Neural-network predictions for possibly hypothetical materials (not calculations):

We ran ML-r2SCAN+rVV10 on Pb(111) bonded to MoC(10−11) (remark: this method failed a lab check) and found that its work of interfacial separation per unit area is 1.82 J m⁻².